Estimates from a network trained on simulations for known or invented materials.

| Formula | Symmetry | Functional | Remark | Result |
|---|---|---|---|---|
| Rh2Ge on AlN (000-1) | - | ML-r2SCAN with HSE06 band edges | this method failed a lab check | n-type SBH 3.28 eV |
| O5Pt | P-62c | ML-GGA-PBEsol | - | electrical resistivity at 300 K 58 μΩ·cm |